Please note that all values here are machine-learned estimates of the indicated method's results, not actual calculations or measurements. Some random noise has been added.

Method: surrogate r2SCAN+rVV10; property: work of separation; structure: Co(0001) on La2SiO5(100) (X1 oxyorthosilicate structure) with 5.7 atoms of F per square nanometre trapped beneath the film (remark: this method failed a lab check: a work of adhesion's change between two substrates); value: 0.8 J/m2.
Surrogate HSE06 association energy (energy released on pairing, with all species neutral) for a pair of adjacent defects in Si2N2O (Cmc21) comprising Zr on the Si sublattice and Cr substituting for N: 0.48 eV.
If you need the pair binding energy (neutral charge states, negative if unbound) for N substituting for O paired with the Al-on-Hf substitution at nearest-neighbour distance in monoclinic HfO2, surrogate HSE06 gives 0.6 eV.
For a system consisting of a single Sb atom replacing Si located at the SiGe(110)/Hf5Ge3 boundary (remark: an idealized interface), the surrogate r2SCAN segregation energy (negative when the best interface site is more stable than a site inside the semiconductor) is -0.7 eV.
Next is germanium containing Ba substituting for Ge and an interstitial Cr atom as nearest neighbours (remark: all defects neutral), where surrogate HSE06 puts the defect-pair binding energy at 2.4 eV.
System: CoAl(110) on V-ended aluminium diboride-type VB2(0001) with 4.7 atoms of H per square nanometre between them (remark: not checked against measurements); functional: surrogate r2SCAN; relaxed interfacial work of separation: 3.9 J/m².
